{"formula": "Mo-Mg-Sn compound Mo2MgSn", "sg": "Fm-3m", "xc": "ML-r²SCAN", "⟨ε_2^inter⟩ (800–2500 nm)": 31.4}